Estimated by a model fitted to DFT

BeO, 0 state of diffusing Mo interstitials, wurtzite; ML-estimated r2SCAN; activation energy for migration 1.5 eV
Al2O3 (space group R-3c), Al-site Ta with an adjacent Al vacancy, q = -1, corundum; surrogate r2SCAN; long-range migration barrier 2.74 eV
diamond, H_i interstitial beside an extra, interstitial F atom; estimated HSE06; fixed-charge binding energy for F_i(-1) + H_i(+1) → F_i–H_i(0) 2.63 eV
zinc-blende GaAs, Ge at a site normally held by Ga with a single Al atom replacing Ga as its nearest neighbour; estimated HSE06; binding energy evaluated at the valence band's top -0.02 eV
SiC (space group P63mc), migration of interstitial He, 4H, charge +2; ML-estimated r2SCAN; energy barrier for diffusion (excluding formation) 2.16 eV
monoclinic ZrO2 (space group P21/c), Al on Zr's site next to B on Zr's site; ML-estimated HSE06; binding energy when E_F lies at the host's own trapped hole's level 1.28 eV
Sc2O3 (space group Ia-3), migration of interstitial Be, bixbyite, charge +2; estimated HSE06; diffusion barrier 1.58 eV
zircon, ZrSiO4, Al at a Si site paired with substitutional Mg on the Zr sublattice; ML-estimated HSE06; pair binding energy for a Fermi level at mid-gap -0.69 eV
wurtzite ZnO (space group P63mc), Ge substituting for Zn in the first coordination shell of Be substituting for Zn; ML-estimated HSE06 (remark: shallow levels aren't counted); +1/0 ionization level above the VBM 2.49 eV
cuprite (Cu2O), Ga on Cu's site next to a vacancy of Cu; ML-HSE06; binding energy (positive if they attract) (Ga_Cu(+1) + v_Cu(-1) → Ga_Cu–v_Cu(0)) 0.89 eV
HfO2 (space group Pca21), Zr on Hf's site next to interstitial Cr; ML-predicted HSE06 (remark: shallow levels aren't counted); transition level above valence band (-2/-3) 5.79 eV
diamond-cubic Ge (space group Fd-3m), one Ca atom in place of a host Ge atom with the C_Ge substitutional defect as its nearest neighbour; ML-predicted HSE06 (remark: shallow levels aren't counted); 0/-2 ionization level above the VBM 0.29 eV
zircon-type HfSiO4, nearest-neighbor pair of a Mg_Si substitution and a Be_Si substitution; ML-estimated HSE06; binding energy (positive if they attract) (Be_Si(0) + Mg_Si(+1) → Be_Si–Mg_Si(+1)) 1.64 eV
rhombohedral perovskite LaAlO3, 1NN complex of the Al vacancy with the W-on-La substitution; ML-predicted HSE06 (remark: shallow levels aren't counted); -3/-4 ionization level above the VBM 5.27 eV
argutite (GeO2), Si_Ge substitution next to a Co interstitial; ML-predicted HSE06; binding energy (Fermi level at the conduction band's bottom) 0.14 eV
2H-AlN, interstitial N atom paired with As at a site normally held by Al at nearest-neighbour distance; ML-HSE06; energy released by the reaction As_Al(0) + N_i(-1) → As_Al–N_i(-1) 1.74 eV